Provenance: each value below was estimated by a machine-learned model emulating the named method, and none was calculated or measured. Some random noise has been added.

ML-r2SCAN meta-GGA predicts the work of separation (relaxed separated slabs minus the joined interface, per unit area, with the impurity on its preferred side) for a layer of Cr(110) on a substrate of C-terminated WC(0001) (tungsten carbide type) with an amount of H equivalent to 0.42 ML sandwiched between them (remark: not checked against measurements) to be 6.2 J m⁻².
As for the CuAu(101)/Ta2C(01-11) (anti-CdI2 type) interface with N at 0.25 monolayer coverage (remark: this method has passed no lab check, and failed one on pairs that react), the relaxed film-substrate work of separation with ML-r²SCAN+rVV10 comes out at 2.1 J m⁻².
The entry for the TiN(001)-on-TaN(10-11) (ε-TaN structure) interface carrying 6.0 O atoms per square nanometre (remark: this method has passed no lab check, and failed one on pairs that react) records the ML-r²SCAN+rVV10 relaxed work of adhesion as 0.7 J m⁻².
With exchange and correlation described by ML-r²SCAN+rVV10, the relaxed separation energy per unit area for an interface holding 3.8e14 atoms/cm² of C between Ag(001) and RuB2(110) (ruthenium diboride type) (remark: this method has passed no lab check, and failed one on pairs that react) is 1.8 J m⁻².
The relaxed film-substrate work of separation that ML-r²SCAN+rVV10 assigns to Mo-terminated Mo2B(001) (CuAl2 type) coated with Ag(111), with 9.8 atoms/nm² of N at the boundary (remark: this method has passed no lab check, and failed one on pairs that react) is about 1.2 J m⁻².
Checked the ML-r2SCAN meta-GGA relaxed work of adhesion for Au(111) on WB(112) (α-MoB type) with 0.81 ML of S where the two meet (remark: not checked against measurements) and got 0.2 J m⁻².
For Sn(100) deposited over 11.3 atoms of N per square nanometre on Si-terminated Ti3SiC2(0001) (312 MAX type) (remark: not checked against measurements), we find the ML-r2SCAN meta-GGA relaxed work of adhesion to be 0.0 J m⁻².
This section concerns the Pd(001)/RuO2(110) (rutile type) interface with an amount of H equivalent to 0.85 ML (remark: this method has passed no lab check, and failed one on pairs that react), whose work of separation (relaxed, with the impurity staying on whichever surface gives the lower energy) in ML-r²SCAN+rVV10 is about 1.3 J m⁻².
The ML-r2SCAN meta-GGA work of separation for the Ir(001)/TiO2(100) (rutile structure) stack with B impurities at 2.5e14 cm⁻² between the layers (remark: not checked against measurements) is about 0.35 J m⁻².
In the ML-r2SCAN meta-GGA description of Cr(110) deposited over 11.5 atoms/nm² of H on TiB(101) (FeB type) (remark: not checked against measurements), the relaxed work of separation (cost per unit area of detaching the film, with the impurity on the more favourable face) is 2.4 J m⁻².
The interfacial work of separation that ML-r²SCAN+rVV10 assigns to Ni(111)/Hf-terminated SrHfO3(101) (orthorhombic perovskite type) with O at a dose of 6.8e14 cm^-2 between film and substrate (remark: this method failed a lab check: a work of adhesion's change between two substrates) is 1.16 J m⁻².
The interfacial work of separation obtained with ML-r2SCAN meta-GGA for the Ir(111)/GaN(10-10) (wurtzite type) boundary decorated with an amount of Cl equivalent to 3/4 ML (remark: not checked against measurements) is 0.9 J m⁻².
For a system consisting of a layer of Cu(001) on a substrate of Sr-terminated SrMoO3(001) (cubic perovskite type) with Cl at 3.8 atoms per nm² sandwiched between them (remark: not checked against measurements), the ML-r2SCAN meta-GGA work of adhesion (energy per area to part the interface into relaxed surfaces, leaving the impurity where the energy is lower) is 0.3 J m⁻².
For the In(101)-on-RuO2(110) (rutile type) interface carrying 9.2 atoms of F per square nanometre (remark: not checked against measurements), we find the ML-r2SCAN meta-GGA work of separation after relaxation to be 1.65 J m⁻².
The entry for the TiN(001)/Mo-terminated Mo2B(001) (CuAl2 type) boundary decorated with Ti at a coverage of 0.58 ML (remark: this method has passed no lab check, and failed one on pairs that react) records the ML-r²SCAN+rVV10 work of separation after relaxation as 3.7 J m⁻².
System: the Sn(100)/ZnAl2O4(001) (spinel type) interface with a sheet density of 9.2e14 Mn atoms per cm² (remark: not checked against measurements); functional: ML-r2SCAN meta-GGA; work of separation after relaxation: 0.7 J m⁻².
